{"compound": "1L MoSi2N4/Ag(100)", "method": "ML-r²SCAN+rVV10 with HSE06 band edges", "remark": "this method failed a lab check", "electron barrier [eV]": 0.09}
{"compound": "monolayer SnS on W(110)", "method": "ML-r²SCAN+rVV10 with HSE06 band edges", "remark": "this method failed a lab check", "electron barrier [eV]": 0.90}
{"compound": "1L SnS2/Al(110)", "method": "ML-r²SCAN+rVV10 with HSE06 band edges", "remark": "this method failed a lab check", "electron barrier [eV]": 0.89}
{"compound": "monolayer WSSe (Se side down) on graphite", "method": "ML-r²SCAN+rVV10 with HSE06 band edges", "remark": "this method failed a lab check", "electron barrier [eV]": 1.21}